Neural-network predictions for possibly hypothetical materials

1. Na2Ni(SeO4)2·2H2O (space group P-1): ML-HSE06 hybrid DFT clamped-ion dielectric permittivity ε(∞) 2.67